Machine-learning estimates, not calculations

1. Im-3m W(110) on I41/a CaMoO4(101): ML-predicted r2SCAN+rVV10 (remark: this method failed a lab check: work of separation) work of separation (WoS) 1.06 J/m^2
2. P-3m1 Ta2C(01-11) on Pnma TcP3(100): ML-predicted r2SCAN+rVV10 (remark: this method failed a lab check: work of separation) work of separation (WoS) 2.83 J/m^2
3. Te₂O₅(001) on BaCO₃(001): ML-predicted r2SCAN+rVV10 work of separation (WoS) 0.33 J/m^2
4. Ag(100) on Ag₃PO₄(110): ML-predicted r2SCAN+rVV10 (remark: this method failed a lab check: work of separation) work of separation (WoS) 1.52 J/m^2
5. Cr₃Si(100) on BaNbO₃(100): ML-predicted r2SCAN+rVV10 work of separation (WoS) 2.57 J/m^2
6. C-terminated antiperovskite-structured Ti₃AlC(111) with a Pb(111) overlayer: ML-predicted r2SCAN+rVV10 (remark: this method has passed no lab check, and failed one on pairs that react) interfacial cleavage energy 1.79 J/m^2
7. BeSe(111)A on K₂S₃(110): ML-predicted r2SCAN+rVV10 work of separation (WoS) 0.55 J/m^2
8. HfRu(100) on CoSi₂(111): ML-predicted r2SCAN+rVV10 work of separation (WoS) 4.7 J/m^2
9. ThIr₅(0001) on Au(100): ML-predicted r2SCAN+rVV10 work of separation (WoS) 3.43 J/m^2
10. P63mc MoN(11-20) on Pnma LaCrO3(110): ML-predicted r2SCAN+rVV10 (remark: this method failed a lab check: work of separation) work of separation (WoS) 2.48 J/m^2
11. ZnF₂(101) on Nb₂O₅(100): ML-predicted r2SCAN+rVV10 work of separation (WoS) 1.93 J/m^2
12. AlTi₄N₃(0001) on MgSiN₂(010): ML-predicted r2SCAN+rVV10 (remark: this method failed a lab check: work of separation) work of separation (WoS) 3.02 J/m^2